These calculated values have been blurred a little, so none is exact

| Formula | Symmetry | Case | Method | Eb (Sc_{Hf}[0] + Ti_{Hf}[0] → (Sc_{Hf}–Ti_{Hf})[0], energy cost of separating the pair) [eV] |
|---|---|---|---|---|
| monoclinic hafnia | P2_1/c | substitutional Sc on the Hf site complexed with substitutional Ti on the Hf site | approximate HSE06 | 0.54 |